Estimates, from a fitted model

# ML-estimated melting point [K]; ML-estimated volume per atom [Å³/atom]; ML-estimated highest Raman-active frequency [cm⁻¹]
Na3SnF7 990 13.7 592
Al₃Nd₂P₅ 1800 21 434
CdNa 560 26 160
Co₂HoAs₃ 1500 16.3 280
AgFeCl₃ 720 22 285
CrZr 1800 17.4 236
Zn₆Mg₇H₂₆ 620 9.9 1688
IrMnSi 1700 14.0 427
NaAgTe 1100 26 159
AsCl₃O 290 25 862
Ba₂MgGa₂O₆ 1800 14.8 747
InSc 1600 23 201
LaK₃Cl₆ 940 32 247
YBrO4 [Pcca] 1100 14.6 813
tellurium(II) bromide 490 34 221
HoMg2 1200 26 242
CrAgCaS₃ 1400 19.2 354
Cd5(Hf2S5)2 1500 22 332
ErIS 1700 32 297
Fe₃Ce₂Sb₉ 1400 23 239